Surrogate-model predictions

We ran ML-estimated r²SCAN+rVV10 on Pm-3m TiRu(100) on Pm-3m TbHg(110) and found that its work of separation is 3.41 J/m².
When a P6₃/mmc Ru(0001)/R3̄ La₄Ti₃O₁₂(0001) stack is calculated with ML-estimated r²SCAN+rVV10 (remark: this method failed a lab check: work of separation), the work of separation is 1.51 J/m².
We ran ML-estimated r²SCAN+rVV10 on an I4/mmm WSi₂(001)/Immm K₂PtS₂(001) stack (remark: this method failed a lab check: work of separation) and found that its work of separation is 0.35 J/m².
When an I4/mmm BaO₂(001)/I4̄2m Cu₂WS₄(001) stack is calculated with ML-estimated r²SCAN+rVV10, the work of separation is 0.4 J/m².